{"formula": "melt-quenched amorphous 83Na2O-17P2O5 (mol%)", "xc": "ML-r2SCAN", "remark": "a learned potential made the glass", "static dielectric constant": 7.8}
{"formula": "single-layer MoSSe (S side down) in contact with VSe2", "xc": "ML-r2SCAN+rVV10 with HSE06 band edges", "remark": "this method failed a lab check", "electron injection barrier [eV]": 0.77}
{"formula": "amorphous C39Si45N16 at 2.460 g/cm³", "xc": "ML-r2SCAN+rVV10", "remark": "a learned potential made the glass", "Young's modulus E [GPa]": 205}
{"formula": "KSr2(ON2)2", "sg": "P3m1", "xc": "ML-r2SCAN+rVV10", "estimated band gap E_g [eV]": 0.00}
{"formula": "MgNiIrIn", "sg": "F-43m", "case": "(110) surface", "xc": "ML-RPBE", "E_ads(N) from RPBE [eV]": -0.10}
{"formula": "Cmcm SrSn(010) on I4/mcm CuAl2(110)", "xc": "ML-r2SCAN+rVV10", "remark": "this method failed a lab check", "ideal work of separation [J/m^2]": 1.25}
{"formula": "SnMgAs2", "sg": "#122", "case": "niobium substituting for tin (Nb_Sn)", "xc": "ML-HSE06", "remark": "further charges may be stable", "acceptor level (0/1-) above E_v [eV]": 1.22}
{"formula": "Mn4SnO8", "sg": "#44", "xc": "ML-r2SCAN+U", "estimated band gap E_g [eV]": 0.96}
{"formula": "amorphous As27Sb10Se63", "xc": "ML-r2SCAN+D3", "remark": "a learned potential made the glass", "formation energy per atom (ΔE_f) [eV atom⁻¹]": -0.05}
{"formula": "Li2Rb4Ge5I4Br12", "sg": "#202", "xc": "ML-r2SCAN+rVV10", "hole effective mass [m0]": 0.55}
{"formula": "junction between InAs and MgTe0.375Se0.625, (110) orientation, at the in-plane lattice constant of GaSb", "xc": "ML-HSE06+SOC", "remark": "this method failed a lab check", "VBO (InAs relative to MgSe0.625Te0.375) [eV]": 1.13}
{"formula": "PbTe(100) (Fm-3m)/CaSnO3(100) (Pnma) heterojunction, lattice match 2", "xc": "ML-r2SCAN+rVV10 with HSE06 band edges", "VBO (PbTe relative to CaSnO3) [eV]": 3.13}
{"formula": "Hf3VIn2C2", "sg": "Pm-3m", "xc": "ML-r2SCAN", "average linear thermal expansion coefficient at 300 K [ppm/°C]": 7.2}
{"formula": "PbSe(100) (Fm-3m)/AgAlTe2(101) (I-42d) heterojunction", "xc": "ML-r2SCAN+rVV10 with HSE06 band edges", "VBO (PbSe relative to AgAlTe2) [eV]": 0.31}
{"formula": "AlAs0.875P0.125/AlAs on Ge(001)", "xc": "ML-HSE06+SOC", "remark": "this method failed a lab check", "VBO (AlAs0.875P0.125 relative to AlAs) [eV]": -0.04}
{"formula": "amorphous Mg45Ta44As11 oxide", "xc": "ML-HSE06", "remark": "a learned potential made the glass", "estimated bandgap with tail states [eV]": 4.84}
{"formula": "Sb", "sg": "R-3m", "case": "dilute Mn solute", "xc": "ML-r2SCAN+rVV10", "enthalpy of dissolution of the solute from its elemental form [eV]": 0.63}
{"formula": "single-layer SnS in contact with Bi(0001)", "xc": "ML-r2SCAN+rVV10 with HSE06 band edges", "remark": "this method failed a lab check", "electron injection barrier [eV]": 1.00}
{"formula": "Sn3Tb2S6", "sg": "#12", "case": "neutral vacancy on the sulfur sublattice (V_S), S-rich regime", "xc": "ML-HSE06+D3", "E_f [eV]": 3.12}
{"formula": "Ba4MgSi2Mo4O21", "sg": "P21", "xc": "ML-r2SCAN and HSE06", "low-frequency dielectric constant": 10.7}
{"formula": "Sc2Ni2Ga", "sg": "C2/m", "xc": "ML-r2SCAN", "intraband plasma frequency [eV]": 3.30}
{"formula": "WMo2Al", "sg": "Ama2", "case": "(100) surface", "xc": "ML-r2SCAN", "work function φ [eV]": 4.44}
{"formula": "Ti3GeC2", "sg": "#194", "xc": "ML-r2SCAN", "intraband plasma frequency [eV]": 4.37}
{"formula": "Zr3Nb2Ge4", "sg": "Imma", "xc": "ML-r2SCAN+rVV10", "B_0 [GPa]": 158}